# Predictions of a model fitted to DFT for known or invented materials (not first-principles results)

With ML-r²SCAN, we obtain for Ca5Mo2N7 (P-1) an electronic permittivity of 5.48.
Calculations on Cs3RbTl2Br6 (C2/m) with ML-HSE06 yield an electronic permittivity of 3.00.
With ML-HSE06, we obtain for ZnBe2Se3 (I-4m2) an electronic permittivity of 5.73.
With ML-r2SCAN+U and HSE06, we obtain for sodium ozonide (Imm2) an electronic permittivity of 2.30.
With ML-r²SCAN, we obtain for C15H10KNO5 (P2_1) an electronic permittivity of 2.95.
With ML-HSE06, we obtain for CoAlO3 (R-3) an electronic permittivity of 4.66.
With ML-HSE06, we obtain for Sr2LaSbO6 (P2_1/c) an electronic permittivity of 3.62.
With ML-r²SCAN, we obtain for Ga16Sn7PbO32 (Cm) an electronic permittivity of 4.02.
With ML-r²SCAN, we obtain for Ba3ZrF10 (Cmcm) an electronic permittivity of 2.45.
Calculations on Al2SiTe6 (Cm) with ML-r2SCAN and r2SCAN+rVV10 yield an electronic permittivity of 9.1.
Calculations on SrLi2CaPH3 (P-4m2) with ML-r²SCAN yield an electronic permittivity by r2SCAN of 5.39.
With ML-r²SCAN, we obtain for Mg7Be7Sn2N12 (P1) an electronic permittivity of 4.91.